# Surrogate-model predictions for possibly hypothetical materials

* monoclinic Ca2HfO4 in C2/m, aluminum atom occupying a hafnium lattice site: ML-r²SCAN with HSE06 band edges (remark: further charges may be stable) acceptor level (0/1-) above Ev 1.39 eV
* Li3TaO4 in C2/c, W on Ta's site: ML-r²SCAN with HSE06 band edges (remark: further charges may be stable) acceptor level (0/1-) above Ev 4.95 eV
* cubic Sc2GeSe4 in Fd-3m, germanium antisite on the selenium site: ML-hybrid DFT (HSE06) (remark: further charges may be stable) acceptor level (0/1-) above Ev 0.51 eV
* Cd5TeS4 in I-4m2, Li on Cd's site: ML-r²SCAN+rVV10 with HSE06 band edges (remark: further charges may be stable) acceptor level (0/1-) above Ev 0.11 eV
* Zn4TeSe3 in R3m, Li on Zn's site: ML-r²SCAN+rVV10 with HSE06 band edges (remark: further charges may be stable) acceptor level (0/1-) above Ev 0.07 eV
* SeS in Pnma, Ga on Se's site: ML-r²SCAN+rVV10 with HSE06 band edges (remark: further charges may be stable) acceptor level (0/1-) above Ev 0.98 eV
* tetragonal LiBaSb in P4/nmm, nickel atom occupying a lithium lattice site: ML-hybrid DFT (HSE06) (remark: further charges may be stable) acceptor level (0/1-) above Ev 0.76 eV
* olivine-type Ca2SiSe4, lithium atom occupying a calcium lattice site: ML-r²SCAN+rVV10 with HSE06 band edges (remark: further charges may be stable) acceptor level (0/1-) above Ev 0.87 eV
* orthorhombic Mg2GeP4 in Pnma, nitrogen atom occupying a phosphorus lattice site: ML-r²SCAN with HSE06 band edges (remark: further charges may be stable) acceptor level (0/1-) above Ev 1.55 eV
* tetragonal CuGa3As2Te2 in P-4m2, aluminum atom occupying an arsenic lattice site: ML-hybrid DFT (HSE06) (remark: further charges may be stable) acceptor level (0/1-) above Ev 0.15 eV
* monoclinic TeSeO4 in Cc, nitrogen atom occupying an oxygen lattice site: ML-hybrid DFT (HSE06) (remark: further charges may be stable) acceptor level (0/1-) above Ev 1.10 eV
* triclinic CdMo3Se4 in P-1, vacant cadmium site: ML-hybrid DFT (HSE06) (remark: further charges may be stable) acceptor level (0/1-) above Ev 0.13 eV
* alpha-CaSiN2, phosphorus atom occupying a silicon lattice site: ML-r²SCAN with HSE06 band edges (remark: further charges may be stable) acceptor level (0/1-) above Ev 3.99 eV
* rhombohedral Ba6SrZr(BO3)6 in R-3, lithium atom occupying a strontium lattice site: ML-hybrid DFT (HSE06) (remark: further charges may be stable) acceptor level (0/1-) above Ev 0.85 eV
* CaZnSi2N4 in I-4, Ca on Si's site: ML-r²SCAN with HSE06 band edges (remark: further charges may be stable) acceptor level (0/1-) above Ev 1.29 eV
* orthorhombic Ba2VN3 in Cmce, magnesium atom occupying a vanadium lattice site: ML-hybrid DFT (HSE06) (remark: further charges may be stable) acceptor level (0/1-) above Ev 1.09 eV